Estimated by a model fitted to DFT

Ir (001) deposited on MgTiO₃ (0001) (ilmenite type)
functional: ML-predicted r²SCAN+rVV10
remark: this method failed a lab check: a work of adhesion's change between two substrates
W_sep: 1.03 J m-2

HfB₂ (101̄1)/VB (010)
functional: ML-predicted r²SCAN+rVV10
W_sep: 5.3 J m-2

LaPt₂ (100)/Mg (0001)
functional: ML-predicted r²SCAN+rVV10
W_sep: 2.27 J m-2

CuAu(101) on NiGe(111) (MnP structure)
functional: ML-predicted r²SCAN+rVV10
remark: this method has passed no lab check, and failed one on pairs that react
W_sep: 2.33 J m-2

Y (0001) deposited on WSi₂ (110) (molybdenum disilicide type)
functional: ML-predicted r²SCAN+rVV10
remark: this method has passed no lab check, and failed one on pairs that react
W_sep: 3.27 J m-2

Sr₂Si (001)/K₂PtS₂ (001)
functional: ML-predicted r²SCAN+rVV10
W_sep: 0.56 J m-2

Al (111)/Nb (100)
functional: ML-predicted r²SCAN+rVV10
W_sep: 3.5 J m-2

PdAs₂ (110)/YPt₃ (110)
functional: ML-predicted r²SCAN+rVV10
W_sep: 3.32 J m-2